Output of a DFT surrogate

With ML-r2SCAN+rVV10 with HSE06 band edges, we obtain for arsenene monolayer contacted by NiAl (110) (remark: this method failed a lab check) a φ_Bn of 0.66 eV. Calculations on monolayer h-BN on PtTe2 with ML-r2SCAN+rVV10 with HSE06 band edges (remark: this method failed a lab check) yield a φ_Bn of 3.18 eV. With ML-r2SCAN+rVV10 with HSE06 band edges, we obtain for monolayer α-In2Se3 (octahedral In down) on NbN(100) (remark: this method failed a lab check) a φ_Bn of -0.41 eV. Calculations on monolayer Sb2Te3 on NiAl(110) with ML-r2SCAN+rVV10 with HSE06 band edges (remark: this method failed a lab check) yield a φ_Bn of -0.26 eV.